Estimates for ideal, clean interfaces

compound  theory  remark  result
film of La (001) on W-terminated WC (0001)  ML-predicted r²SCAN+rVV10  this method has passed no lab check, and failed one on pairs that react  reversible work per unit area to separate the interface into two free surfaces 2.72 J/m²
Tl2PtCl6 (100) on a TlInTe2 (110) substrate  ML-predicted r²SCAN+rVV10  -  work per unit area to separate the interface into two free surfaces 0.29 J/m²
Pm-3m HoMg(100) on R-3m KErS2(10-11)  ML-predicted r²SCAN+rVV10  this method failed a lab check: work of separation  work per unit area to separate the interface into two free surfaces 1.02 J/m²
Sr (10-11) on an AlB2 (0001) substrate  ML-predicted r²SCAN+rVV10  -  work per unit area to separate the interface into two free surfaces 2.47 J/m²
Mo3B2 (201) on a CoSi (100) substrate  ML-predicted r²SCAN+rVV10  -  work per unit area to separate the interface into two free surfaces 3.8 J/m²
SrSn (010) on a Ni3Sn4 (20-1) substrate  ML-predicted r²SCAN+rVV10  -  work per unit area to separate the interface into two free surfaces 1.2 J/m²
film of Cu3Au (111) on MgF2 (110)  ML-predicted r²SCAN+rVV10  this method failed a lab check: a work of adhesion's change between two substrates  reversible work per unit area to separate the interface into two free surfaces 0.53 J/m²
film of Rh (001) on C-terminated W2C (110)  ML-predicted r²SCAN+rVV10  this method has passed no lab check, and failed one on pairs that react  reversible work per unit area to separate the interface into two free surfaces 4.32 J/m²
F-43m AlAs(111)B on P-3m1 CaMg2Sb2(0001)  ML-predicted r²SCAN+rVV10  -  work per unit area to separate the interface into two free surfaces 1.31 J/m²
MnF2 (110) on a CsPbF3 (110) substrate  ML-predicted r²SCAN+rVV10  -  work per unit area to separate the interface into two free surfaces 0.7 J/m²
tetragonal MoO2 (100) on a Ni3C (11-23) substrate  ML-predicted r²SCAN+rVV10  -  work per unit area to separate the interface into two free surfaces 1.86 J/m²
Ta2B (001) on a Zr2InN (0001) substrate  ML-predicted r²SCAN+rVV10  -  work per unit area to separate the interface into two free surfaces 4.63 J/m²
NbAs (101) on a TaRu (110) substrate  ML-predicted r²SCAN+rVV10  -  work per unit area to separate the interface into two free surfaces 3.81 J/m²
Ta2C (01-11) on an Er (10-10) substrate  ML-predicted r²SCAN+rVV10  -  work per unit area to separate the interface into two free surfaces 3.09 J/m²
PrH2 (111) on an YTaO4 (010) substrate  ML-predicted r²SCAN+rVV10  this method failed a lab check: work of separation  work per unit area to separate the interface into two free surfaces 1.12 J/m²
LaTe (100) on a WB (112) substrate  ML-predicted r²SCAN+rVV10  -  work per unit area to separate the interface into two free surfaces 2.05 J/m²
F-43m CdTe(100) on P21/c ZrO2(11-1)  ML-predicted r²SCAN+rVV10  -  work per unit area to separate the interface into two free surfaces 0.42 J/m²
Fe3Al (100) on a MoSe2 (0001) substrate  ML-predicted r²SCAN+rVV10  this method failed a lab check: work of separation  work per unit area to separate the interface into two free surfaces 1.22 J/m²
Ta2Se3 (10-1) on a SrZn2P2 (0001) substrate  ML-predicted r²SCAN+rVV10  this method failed a lab check: work of separation  work per unit area to separate the interface into two free surfaces 0.45 J/m²
HfH2 (101) on a TiH2 (101) substrate  ML-predicted r²SCAN+rVV10  -  work per unit area to separate the interface into two free surfaces 2.56 J/m²
Ta5Ge3 (110) on a HoTl (100) substrate  ML-predicted r²SCAN+rVV10  -  work per unit area to separate the interface into two free surfaces 3.42 J/m²
film of Ba (110) on baddeleyite-type ZrO2 (111)  ML-predicted r²SCAN+rVV10  this method failed a lab check: a work of adhesion's change between two substrates  reversible work per unit area to separate the interface into two free surfaces 0.96 J/m²
Ni3Ge (111) on a Cu3Al (100) substrate  ML-predicted r²SCAN+rVV10  -  work per unit area to separate the interface into two free surfaces 3.93 J/m²
Fm-3m Rh(100) on P-6m2 TaN(10-10)  ML-predicted r²SCAN+rVV10  -  work per unit area to separate the interface into two free surfaces 3.15 J/m²